Output of a DFT surrogate for real and hypothetical materials (not simulated directly):

With ML-r²SCAN with HSE06 band edges, we obtain for Fe on Ca's site in CaAgScS3 in P21/m (remark: further charges may be stable) a transition level above valence band (+1/0) of 0.29 eV.
With ML-r²SCAN+rVV10, we obtain for amorphous silicon boron oxynitride (B/(Si+B) = 0.09, N/(N+O) = 0.1) (remark: a learned potential made the glass) a density of 2.25 g/cm³.